Surrogate-model predictions

| Formula | Case | Method | Remark | CBM-referenced depth of ε(+3/+2) [eV] |
|---|---|---|---|---|
| diamond | sulfur substituting for carbon next to a Co_i interstitial | ML-estimated HSE06 | shallow levels aren't counted | 4.66 |